Estimated by a model fitted to DFT

NiSi (001) deposited on Li (110) was studied in ML-r2SCAN+rVV10, where its work of separation W_sep equals 2.48 J/m2.

Within ML-r2SCAN+rVV10, Fm-3m PrH2(110) on Pcca BiGaO3(001) (remark: this method failed a lab check: work of separation) is found to have a work of separation W_sep of 1.54 J/m2.

Pmn21 Cu2ZnSiS4(010) on P-421m AgYTe2(100) was studied in ML-r2SCAN+rVV10, where its work of separation W_sep equals 0.26 J/m2.

Ba3As14 (010) deposited on monoclinic HfO2 (10-1) was studied in ML-r2SCAN+rVV10, where its work of separation W_sep equals 0.82 J/m2.

Within ML-r2SCAN+rVV10, P63/mmc Zn(0001) on Pnma AlO2H(100) (remark: this method failed a lab check: work of separation) is found to have a work of separation W_sep of 0.3 J/m2.

Within ML-r2SCAN+rVV10, TaN (10-10) [P-62m] deposited on Mg (0001) is found to have a work of separation W_sep of 2.86 J/m2.

Within ML-r2SCAN+rVV10, P63/mmc Zn(0001) on P63/mmc Ti3Al(10-10) is found to have a work of separation W_sep of 2.95 J/m2.

Within ML-r2SCAN+rVV10, IrO2 (101) deposited on cubic CdS (110) (remark: this method failed a lab check: work of separation) is found to have a work of separation W_sep of 0.92 J/m2.